In place of calculations or measurements, all entries below give a machine-learned model's estimate of what the named method would yield. Some random noise has been added.

The entry for a pair of adjacent defects in SiGe (F-43m) comprising interstitial Ni and a single Na atom replacing Si records the ML-HSE06 binding energy (drop in energy from two distant neutral defects to one neutral pair) as about 2.2 eV.
Q: What is the ML-HSE06 neutral-pair binding energy (positive when the pair is more stable than its separate neutral parts) for the 1NN complex of Cu at a site normally held by Si with Sb on the Si sublattice in Si (Fd-3m)? A: 1.4 eV.
Checked the ML-HSE06 defect-defect binding energy for one Hf atom in an interstitial position and the F-on-Si substitution side by side in SiGe, ordered as zinc blende (the real alloy is random) (remark: all defects neutral) and got 3.0 eV.
Modelling a single MgSiV defect in Ge (Fd-3m) with ML-HSE06, one finds that the total binding energy (fully separated minus clustered, neutral charge states throughout) is 1.69 eV.
For interstitial Pt as a nearest neighbour of one H atom in an interstitial position in germanium, the ML-HSE06 pair stabilization energy (energy saved by combining two neutral defects into a neutral complex) is 0.9 eV.
The ML-HSE06 functional places the neutral-state binding energy for Al occupying one Si site immediately neighbouring Ca occupying one Ge site in SiGe, ordered as zinc blende (the real alloy is random) at 0.8 eV.
We consider a monovacancy with three Bi substituted in its first shell in Ge with the Hf_i defect attached (remark: all defects neutral), for which the ML-HSE06 interstitial trapping energy is 1.50 eV.
This section concerns a complex of one vacancy and four Te on adjoining lattice sites in Si with one Hf atom in an interstitial position attached, whose trapping energy (energy released when the neutral cluster binds one more neutral interstitial) in ML-HSE06 is about 0.2 eV.
Method: ML-HSE06; property: pair binding energy; structure: the first-neighbour pair formed by interstitial Ti and vanadium substituting for Ge in germanium (remark: all defects neutral); value: 1.81 eV.
ML-HSE06 puts the neutral-state binding energy for As occupying one Si site and C at an interstitial site in adjacent positions in the SiGe (F-43m) lattice at 0.7 eV.
For Y at a site normally held by Ge adjacent to one Fe atom in an interstitial position in SiGe, the binding energy (cost of moving the two defects far apart, all species neutral) expected from ML-HSE06 is 1.7 eV.
The table lists the ML-HSE06 defect-pair binding energy (all species neutral, positive for attraction) for the Cr-on-Ge substitution in the first coordination shell of Cd on the Ge sublattice in SiGe (F-43m) as 0.4 eV.
For Li substituting for Ge directly beside the Zr-on-Si substitution in SiGe (remark: all defects neutral), ML-HSE06 gives the defect-defect binding energy as about 2.53 eV.
Modelling interstitial Ru in the first coordination shell of the Zn interstitial in Ge with ML-HSE06, one finds that the binding energy (separated minus paired, all defects neutral) is about 1.5 eV.
With ML-HSE06, the complex binding energy (sum of the two neutral formation energies minus that of the neutral pair) for one Br atom in place of a host Ge atom next to Pd substituting for Ge in SiGe, ordered as zinc blende (the real alloy is random) is 1.8 eV.
Going by ML-HSE06, the binding energy (separated minus paired, all defects neutral) for Ag substituting for Ge as a nearest neighbour of a single Co interstitial in Ge (Fd-3m) should be 1.6 eV.
Estimated incremental binding energy (separate cluster and interstitial minus the combined complex, all neutral) for a single F interstitial attached to a monovacancy with three Te substituted in its first shell in Ge (ML-HSE06): 1.69 eV.
The ML-HSE06 result for the neutral-pair binding energy (positive when the pair is more stable than its separate neutral parts) of germanium with O at an interstitial site sitting right next to Se on the Ge sublattice is about 0.53 eV.
